# Output of a DFT surrogate for real and hypothetical materials (not simulated directly)

| Compound | Theory | Remark | Young's modulus [GPa] |
|---|---|---|---|
| amorphous Al2O3-B2O3-SrO (29.5 mol% B2O3 and 21.4 mol% SrO, balance Al2O3) | ML-r2SCAN+rVV10 | a learned potential made the glass | 85 |